Estimates, from a fitted model

For each compound: ML-estimated C_11 [gigapascals]; ML-estimated bulk modulus [gigapascals]; ML-estimated average volume per atom [Å³/atom]
HgCI$_{6}$ | 13.9, 9, 39.5
Au$_{2}$S$_{0.99}$O$_{0.01}$ | 74, 48, 22.0
P6422 VSi1.8Sb0.2 | 323, 160, 13.61
Ba$_{6}$Mn$_{2}$Si$_{2}$C$_{3}$ | 61, 33, 28.6
LaCO$_{3}$Br | 131, 73, 15.69
Fe$_{0.79}$Mn$_{0.21}$ | 195, 140, 12.04
Cr$_{0.77}$Fe$_{0.23}$ | 339, 200, 11.93
Eu$_{2}$Al$_{4}$In | 105, 52, 23.6
Zn2.73Al0.126Ga0.054N2 | 221, 150, 11.75
Fe$_{3}$Sb$_{7}$ | 188, 90, 20.9
Si$_{0.6}$Sb$_{0.4}$ | 107, 55, 23.8
Cr$_{3}$Sn$_{7}$ | 93, 68, 20.3
ZnTeCF₅ | 38.5, 19, 16.52
Fm-3m Ni0.3Fe2.7Si | 231, 170, 11.31
Ba$_{2}$NiSeI$_{2}$Br$_{2}$ | 36.9, 22, 32.8
Ni$_{3}$GeS$_{5}$ | 144, 80, 16.08
RbSrI$_{3}$ | 26.6, 14, 45.3
YScIn | 100, 65, 25.8
PrSeF | 158, 90, 19.78
SrTa$_{2}$Al$_{7}$Co | 176, 100, 17.71
EuSe$_{0.03}$Te$_{0.97}$ | 92, 40, 35.5
Bi$_{2}$F$_{12}$Ni$_{3}$ | 106, 60, 12.92
cubic Mo$_{3}$Sb$_{6.3}$Te$_{0.7}$ (Im$\bar{3}$m, #229) | 183, 110, 22.2
Sb$_{6.64}$Te$_{0.36}$Mo$_{3}$ | 182, 110, 22.2